Machine-learning estimates, not calculations

cubic rubidium bromide (100) deposited on rhombohedral chromium triiodide (0001) by ML-predicted r2SCAN+rVV10 → work of separation (WoS) 0.17 J m⁻²
MAX-phase Zr2InN (10-10) deposited on monoclinic hafnium triselenide (001) by ML-predicted r2SCAN+rVV10 (remark: this method failed a lab check: work of separation) → work of separation (WoS) 1.45 J m⁻²
cubic magnesium selenide (100) deposited on rhombohedral NaHoS2 (10-14) by ML-predicted r2SCAN+rVV10 → work of separation (WoS) 1 J m⁻²
tetragonal Si3Ge (112) [diamond structure (110)] deposited on perovskite calcium stannate (001) by ML-predicted r2SCAN+rVV10 → work of separation (WoS) 2.67 J m⁻²
orthorhombic molybdenum diphosphide (010) deposited on fcc palladium (111) by ML-predicted r2SCAN+rVV10 → work of separation (WoS) 3.2 J m⁻²
P6/mmm ThNi2(0001) on R-3m Ti5Al2C3(0001) by ML-predicted r2SCAN+rVV10 → work of separation (WoS) 4.74 J m⁻²
hexagonal gallium(II) sulfide (0001) deposited on hexagonal CaAgP (0001) by ML-predicted r2SCAN+rVV10 → work of separation (WoS) 0.53 J m⁻²
lanthanum (001) on a SrO-terminated strontium titanate (001) substrate by ML-predicted r2SCAN+rVV10 (remark: this method failed a lab check: a work of adhesion's change between two substrates) → interfacial cleavage energy 1.07 J m⁻²
tetragonal FeNi (101) deposited on fcc aluminum (111) by ML-predicted r2SCAN+rVV10 → work of separation (WoS) 3.58 J m⁻²
Fm-3m KCl(100) on P63mc CuI(11-20) by ML-predicted r2SCAN+rVV10 → work of separation (WoS) 0.17 J m⁻²
Im-3m Mo(100) on Fm-3m Rh(110) by ML-predicted r2SCAN+rVV10 → work of separation (WoS) 5.27 J m⁻²
monoclinic Pt6Si5 (001) deposited on hexagonal Mo2GaC (10-12) by ML-predicted r2SCAN+rVV10 → work of separation (WoS) 2.86 J m⁻²
Pu2C3-type yttrium sesquicarbide (110) deposited on rhombohedral RbTmS2 (10-14) by ML-predicted r2SCAN+rVV10 (remark: this method failed a lab check: work of separation) → work of separation (WoS) 1.4 J m⁻²
rhombohedral bismuth (0001) deposited on cubic V3Sn (111) by ML-predicted r2SCAN+rVV10 → work of separation (WoS) 1.96 J m⁻²
cubic scandium trialuminide (100) deposited on hexagonal magnesium diboride (10-11) by ML-predicted r2SCAN+rVV10 → work of separation (WoS) 2.32 J m⁻²
rhombohedral NaHoS2 (10-14) deposited on cubic barium stannate (110) by ML-predicted r2SCAN+rVV10 → work of separation (WoS) 0.9 J m⁻²